Estimated by a model fitted to DFT

We ran ML-HSE06 on a gallium atom occupying a titanium site next to a K_i interstitial in anatase TiO2 (remark: shallow levels aren't counted) and found that its energy of the +1/0 transition above the valence band top is 0.66 eV.
When Br on O's site next to interstitial O in alpha-Al2O3 [R-3c] is calculated with ML-predicted HSE06 (remark: shallow levels aren't counted), the transition level above valence band (+2/+1) is 0.87 eV.